Predictions of a model fitted to DFT for possibly hypothetical materials.

crystal & symmetry & functional & elastic shear modulus [GPa] \\
\hline
tetragonal La$_2$Zr$_6$ZnW$_7$N & I4mm, #107 & ML-DFT (r2SCAN) & 56 \\
BaZnP2 & I4/mmm & ML-DFT (r2SCAN) & 37 \\
monoclinic LiMgAlSe$_3$ (lithium magnesium aluminum selenide) & P2$_1$, #4 & ML-r²SCAN+rVV10 & 17 \\
orthorhombic La$_4$N$_3$F & Cmmm, #65 & ML-r²SCAN+rVV10 & 64 \\